# Machine-learning estimates for known or invented materials

| compound | space group | theory | hole effective mass m_h* [m0] |
|---|---|---|---|
| ordered Sr1.5Ca1.5PbO4 | R3m, No. 160 | ML-DFT-r2SCAN | 0.87 |
| In12H12BrNO3 | P-1 | ML-r²SCAN+rVV10 | 1.81 |
| ReSe2Cl12 | C2/m, No. 12 | ML-r²SCAN+rVV10 | 9.7 |
| CuEr3K2AsP3S16 | Fddd, No. 70 | ML-r²SCAN+rVV10 | 5.5 |
| C16Ca17N3O4 | P-1, No. 2 | ML-r²SCAN+rVV10 | 3.4 |
| Ga3In2O6N | R3m, No. 160 | ML-DFT-r2SCAN | 3.7 |
| sodium antimony hexafluoride (NaSbF6) | Ia-3, No. 206 | ML-DFT-r2SCAN | 25.9 |
| CaZnSnO4 | Imma | ML-DFT-r2SCAN | 2.69 |
| ThLiFrCl6 | P-31c, No. 163 | ML-r²SCAN+rVV10 | 11.4 |
| AgVO5Te | Pbcm, No. 57 | ML-DFT-r2SCAN | 4.7 |
| strontium hydrogen selenite (Sr(HSeO3)2) | P-1, No. 2 | ML-r²SCAN+rVV10 | 4.9 |
| Ba3Sn4Ir2S8 | I4/mcm | ML-r²SCAN+rVV10 | 0.75 |
| Al3NS3 | Pnma | ML-DFT-r2SCAN | 1.54 |
| Rb2Hg3Br8 | Cm | ML-r²SCAN+rVV10 | 3.13 |
| MoSn3O6 | C2/c, No. 15 | ML-DFT-r2SCAN | 2.54 |
| Ca3V2O8 | Fddd | ML-DFT-r2SCAN | 4.4 |